{"compound": "(P,Tl)O_x-inserted amorphous SiO2/HfO2 (inserted cations: 75% P, 25% Tl)", "method": "ML-r²SCAN", "remark": "a learned potential made the glass; this method failed a lab check; the HfO2 is largely crystalline", "V_t shift [V]": -0.810}